Estimates only: a machine-learned model predicted what each named method would give, and no value below is a calculation or measurement. Some random noise has been added.

For the work of separation of the In(101)/TaN-ended ε-Fe2N-type Ta2N(11-21) junction incorporating 12.7 Ti atoms per square nanometre (remark: not checked against measurements), ML-r2SCAN yields 2.31 J/m2.
The ML-HSE06 data give the defect-defect binding energy for germanium with Fe at a site normally held by Ge sitting right next to one Ba atom in place of a host Ge atom (remark: all defects neutral) as 1.6 eV.
The minimum segregation energy (interface minus semiconductor interior, at the most favourable site) that ML-r2SCAN assigns to N on the Si sublattice where V2B3 (relaxed from COD 1510956) meets Si(001) (remark: an idealized interface) is about -3.1 eV.
Using ML-r2SCAN+rVV10, we find that the relaxed film-substrate work of separation for CoAl(110)/TiO2(101) (rutile structure) with 1.0e15 N atoms per square centimetre between film and substrate (remark: this method failed a lab check: a work of adhesion's change between two substrates) is 1.26 J/m2.
In the ML-HSE06 description of Ga2O3 containing the Pt_i defect and a single Co interstitial as nearest neighbours, the binding energy (separated minus paired, all defects neutral) is 2.24 eV.
Entry for B at an interstitial site at the interface between IrGe (MnP type) and Si(111) (remark: an idealized interface): ML-r2SCAN dopant segregation energy = -2.79 eV.
